Approximate values from a learned model for real and hypothetical materials:

Crystal & Functional & Free energy of segregation to grain boundaries [eV] \\
\hline
In impurity in Co at T = 600 K & ML-r²SCAN & -0.7 \\
Ca impurity in Ru at T = 500 K & ML-r²SCAN & -1.2 \\
Ge impurity in Cu at T = 500 K & ML-r²SCAN & -0.4 \\
Tl impurity in Pd at T = 600 K & ML-r²SCAN & -0.3 \\
Pd in Ru at 600 K & ML-r²SCAN & -0.4 \\
La impurity in Al at T = 650 K & ML-r²SCAN & -1.8 \\
Fe impurity in Al at T = 750 K & ML-r²SCAN & -0.3 \\
S in Cu at 750 K & ML-r²SCAN & -0.9 \\
Au impurity in Cu at T = 700 K & ML-r²SCAN & -0.3 \\
O impurity in Pt at T = 600 K & ML-r²SCAN & -0.5 \\
In impurity in Ag at T = 450 K & ML-r²SCAN & -0.1 \\
Pt impurity in Al at T = 400 K & ML-r²SCAN & -0.6 \\
Ru in Mo at 700 K & ML-r²SCAN & -0.9 \\
Cr in Ag at 800 K & ML-r²SCAN & 0.0 \\
Ca impurity in Cu at T = 700 K & ML-r²SCAN & -1.3 \\
Se in hcp Co at 900 K & ML-r²SCAN & -0.7 \\
Ba in Au at 650 K & ML-r²SCAN & -1.6 \\
Ru impurity in Ni at T = 500 K & ML-r²SCAN & -0.2 \\
Li in Ti at 600 K & ML-r²SCAN & -0.2 \\
La impurity in Co at T = 750 K & ML-r²SCAN & -2.0 \\
Hg impurity in Pd at T = 550 K & ML-r²SCAN & -0.2 \\
Br impurity in Ag at T = 900 K & ML-r²SCAN & -0.5 \\
Se impurity in Ir at T = 650 K & ML-r²SCAN & -1.4 \\